# ML estimates for known or invented materials (not calculations)

When PtSe$_2$(0001)/CeO$_2$(111) is calculated with ML-r2SCAN+rVV10 with HSE06 band edges (remark: this method failed a lab check), the electron barrier is 1.3 eV.
When Hf4IrIn in C2/m is calculated with ML-DFT (r2SCAN), the bulk modulus is 133 GPa.
We ran ML-r2SCAN+rVV10 with HSE06 band edges on Tl(0001) on ScPO4(100) (zircon structure) and found that its electron barrier is 1.6 eV.
We ran ML-DFT (r2SCAN) on Ba and Cd on each other's sites in tetragonal Cd$_2$BaSb$_2$ in I4$_1$/amd (charge: 0) and found that its energy to exchange two nearby atoms is 1.9 eV.
When the In(110)/Gd$_2$BiO$_2$(103) interface is calculated with ML-r2SCAN+rVV10 (remark: this method failed a lab check), the work of separation is 0.8 J/m².
We ran ML-r2SCAN+rVV10 on amorphous In31Ga29Sn29Zn11 oxide (remark: a learned potential made the glass) and found that its formation energy is -1.8 eV/atom.
When the β-In$_{0.5}$Al$_{0.5}$GaO$_3$/β-Al$_{1.25}$In$_{0.5}$Ga$_{0.25}$O$_3$ heterojunction (substrate: β-Al$_{0.5}$Ga$_{1.5}$O$_3$(010)) is calculated with an ML model of a dielectric-dependent hybrid + SOC (remark: this method failed a lab check), the hole barrier from the first layer into the second is 0.4 eV.
We ran ML-DFT (r2SCAN) on cubic SnCoSc$_2$ in Fm-3m and found that its predicted band gap is 0.0 eV.